Estimates, from a fitted model

Table. ML-estimated direct gap [electronvolts].
Mn0.57In2.43O4: 2.5
BaSr2CdF8: 9.2
As1 Cs3 Nb2 O11 (P21/c, monoclinic): 4.6
C4 Ge1 In4: 1.3
BiFe2O4: 2.1
B2 C2 Cr1 Na2 Pt1: 0.9
Mn3 O14 Ta2 Tc3: 1.7
BiRh0.1SBr0.9: 1.6
LaMoN3: 1.9
Sn0.9In0.1S: 1.3
V0.6Ta0.4Cu3Se4: 1.8
P63/mmc C0.95Si0.05: 4.7
Y2CdTe0.1S3.9: 2.2
Fe2 La1 O4: 1.3
C1 Se1 Te1: 2.4
Li3 S1: 4.2
B6 Rb1: 1.5
Cd0.54Zn0.46O: 2.4
CdGeN2: 2.8
Ge0.56Sn0.44S: 1.5
Sn0.94Si0.06S2: 2.8
K4 Si2 Te5 (P21/c, monoclinic): 2.3
Ba3 O12 Sc2 Si3: 6.2
H8 N2 O1: 6.9
Al1 S1: 3.6
BeIn2S4: 2.9
Li2 Se8 Sn3 Zn1: 1.7
B11 H5 Se2: 3.7
As3 Be1 Si3: 1.6
ScLiSe2: 2.9
ZnMo2SbO8: 3.6
Cl2 Cu3 O2: 1.9